Estimates for ideal, clean interfaces

surrogate r2SCAN+rVV10 predicts that a film of B32 LiGa(110) on fcc Cu(111) has an interfacial work of separation of 2.39 J m⁻².
surrogate r2SCAN+rVV10 gives a film of tetragonal MoO2(101) on tetragonal Mo2B(211) an interfacial work of separation of 3.45 J m⁻².
surrogate r2SCAN+rVV10 gives a film of cubic Ir(100) on NaCl-type ThSe(100) an interfacial work of separation of 3.73 J m⁻².
surrogate r2SCAN+rVV10 gives a film of chalcopyrite CuInTe2(110) on rhombohedral RbTbSe2(10-14) an interfacial work of separation of 0.43 J m⁻².
surrogate r2SCAN+rVV10 predicts that a film of tetragonal Ta2Ni(101) on cementite-type Cr3C(001) has an interfacial work of separation of 5.56 J m⁻².
surrogate r2SCAN+rVV10 predicts that P4/nmm BaZrN2(001) on F-43m GaP(110) has an interfacial work of separation of 0.61 J m⁻².
surrogate r2SCAN+rVV10 predicts that Fm-3m NdS(100) on P-6m2 TaN(10-10) has an interfacial work of separation of 1.83 J m⁻².
surrogate r2SCAN+rVV10 gives I4/m Zr5Te4(110) on C2/m Hf2Te(001) an interfacial work of separation of 1.52 J m⁻².
surrogate r2SCAN+rVV10 predicts that a film of cubic PbTiO3(110) on tetragonal ZnSiAs2(110) has an interfacial work of separation of 1.57 J m⁻².
surrogate r2SCAN+rVV10 predicts that a film of hexagonal Ho(10-10) on trigonal SiO2(10-10) (remark: this method failed a lab check: work of separation) has an interfacial work of separation of 3.62 J m⁻².
surrogate r2SCAN+rVV10 predicts that a film of orthorhombic MoP2(111) on orthorhombic Si2N2O(100) (remark: this method failed a lab check: work of separation) has an interfacial work of separation of 2.17 J m⁻².
surrogate r2SCAN+rVV10 predicts that Pm-3m MgAg(100) on I4/mcm Mo5Si3(100) has an interfacial work of separation of 2.64 J m⁻².
surrogate r2SCAN+rVV10 gives F-43m YNiBi(100) on I4/mmm Ca4Bi2O(001) an interfacial work of separation of 1.49 J m⁻².
surrogate r2SCAN+rVV10 gives a film of hexagonal TaSi2(10-10) on cubic ZnAl2O4(110) (remark: this method failed a lab check: work of separation) an interfacial work of separation of 2 J m⁻².
surrogate r2SCAN+rVV10 predicts that a film of Chevrel-phase Mo3Te4(10-11) on B1 KI(100) (remark: this method failed a lab check: work of separation) has an interfacial work of separation of 0.38 J m⁻².
surrogate r2SCAN+rVV10 gives a film of trigonal Ag2BaS2(10-11) on trigonal SrZn2As2(10-11) an interfacial work of separation of 0.97 J m⁻².
surrogate r2SCAN+rVV10 gives a film of cubic TiIr3(110) on tetragonal ZrS(001) an interfacial work of separation of 2.57 J m⁻².
surrogate r2SCAN+rVV10 predicts that a film of cubic LaNi2(110) on α-NaFeO2-type KBiS2(10-14) (remark: this method failed a lab check: work of separation) has an interfacial work of separation of 2.03 J m⁻².
surrogate r2SCAN+rVV10 predicts that a film of cubic TaIr3(110) on face-centered cubic Pt(111) has an interfacial work of separation of 5.1 J m⁻².
surrogate r2SCAN+rVV10 predicts that a film of fcc Cu(110) on hexagonal Co(0001) has an interfacial work of separation of 3.16 J m⁻².
surrogate r2SCAN+rVV10 gives a film of orthorhombic LaRh(001) on cubic NaCl(100) (remark: this method failed a lab check: work of separation) an interfacial work of separation of 0.43 J m⁻².
surrogate r2SCAN+rVV10 predicts that a film of monoclinic CuAl(001) on hexagonal MnSb(10-10) has an interfacial work of separation of 1.89 J m⁻².
surrogate r2SCAN+rVV10 predicts that a film of cubic YSe(100) on SiO2(100) [P4_12_12] (remark: this method failed a lab check: work of separation) has an interfacial work of separation of 2.45 J m⁻².
surrogate r2SCAN+rVV10 gives a film of L12 PaIr3(111) on body-centered cubic Na(111) an interfacial work of separation of 1.86 J m⁻².